Compound, Space group, Case, Functional, Remark, Result
interface of Ge with MgS0.5Se0.5 on a (001) InP substrate, -, -, ML-HSE06+SOC, this method failed a lab check, conduction band offset E_c(MgS0.5Se0.5) − E_c(Ge) 0.81 eV
P6 Sb4 Se18, P21/c, "bromine-on-selenium substitution, growth conditions giving the lowest defect formation energy", ML-r2SCAN+rVV10 with HSE06 band edges, further charges may be stable, ΔH_f (E_F = E_VBM + E_g/2) 0.90 eV